Estimated by a model fitted to DFT

ML-estimated HSE06 gives a nearest-neighbor pair of substitutional Y on the Sn sublattice and Al substituting for Sn in rutile SnO2 (remark: shallow levels aren't counted) an energy of the -1/-2 transition above the valence band top of 1.58 eV.
ML-predicted HSE06 predicts that oxygen replacing a nitrogen atom beside substitutional cadmium on the aluminum sublattice in wurtzite AlN in P63mc (remark: shallow levels aren't counted) has a location of ε(+1/0) above the valence band edge of 0.28 eV.